Calculated results with some random noise added

When the Nb_Hf-O_i pair in monoclinic HfO2 is calculated with approximate HSE06, the binding energy for all-neutral constituents is 1.31 eV.